We used a machine-learned model to estimate what the named method would give for every value below; these are not calculations or measurements. Some random noise has been added.

Estimated r2SCAN+rVV10 | Pt3Sn(111)/O-terminated PdCoO2(0001) with oxygen at 10.1 atoms per nm² between film and substrate (remark: this method has passed no lab check, and failed one on pairs that react) | relaxed separation work | 1.6 J m⁻²
If estimated r²SCAN is used for a single nitrogen interstitial at an interface site in the WB/Si(110) stack (remark: an idealized interface), the resulting segregation energy is -0.98 eV.
At the estimated HSE06 level, the total association energy (energy released when the vacancy and all dopants come together, all species neutral) for the vacancy-centred B2TeV cluster in silicon-I is 4.4 eV.
We report the estimated r²SCAN interfacial dopant segregation energy for tin on the Si sublattice at the plane of contact between YPb2 (relaxed from COD 1523371) and Si(111) (remark: an idealized interface) as -0.31 eV.
The estimated r²SCAN data give the segregation energy (final minus initial energy as the dopant leaves the semiconductor interior for the best interface site) for the TaV2/Si(110) heterointerface hosting indium occupying one Si site (remark: an idealized interface) as about -1.4 eV.
With the estimated HSE06 functional, the pairing energy for neutral defects (positive = bound) for cobalt replacing lanthanum paired with beryllium replacing lanthanum in rhombohedral AlLaO₃ works out to 0.5 eV.
Question: For the HfRh/Si(100) interface with an extra ruthenium atom between lattice sites (remark: an idealized interface), what is the best-site segregation energy in estimated r²SCAN? Answer: about -2.8 eV.
Entry for interstitial Au next to interstitial F in HfO2 (Pca21): estimated HSE06 pairing energy (> 0 is attractive) for neutral defects = 1.64 eV.
Modelling an interstitial molybdenum atom at the junction of Bi and Si(111) (remark: an idealized interface) with estimated r²SCAN, one finds that the segregation energy (dopant energy at the best interface site minus that inside the semiconductor) is -0.5 eV.
Result for corundum-structured Al2O3(0001) coated with In(101), with 8.9e14 nitrogen atoms per square centimetre at the boundary (remark: not checked against measurements), estimated r²SCAN level, work of separation: about 1.0 J m⁻².
Checked the estimated HSE06 binding energy (positive if they attract) (between neutral defects) for a Ti-for-Hf substitution adjacent to interstitial Ru in zircon-type HfSiO$_{4}$ and got 1.9 eV.
Estimated r²SCAN puts the segregation energy (final minus initial energy as the dopant leaves the semiconductor interior for the best interface site) for one tin atom in place of a host Ge atom sitting between the HfRh (relaxed from COD 1522742) film and the Ge(100) surface (remark: an idealized interface) at -0.2 eV.
Density functional theory with estimated HSE06 puts the complex binding energy for neutral pair from neutral constituents (energy released on pairing) for a tellurium–chlorine defect pair (Te_As–Cl_As) in zinc blende aluminium arsenide at about -0.1 eV.
Estimated HSE06 puts the pair binding energy (positive means attraction) for neutral defects for the Mg–Ag complex (Mg_Ga–Ag_i) in CuAu-I ordered In0.5Ga0.5As (ordered alloy) at about 1.2 eV.
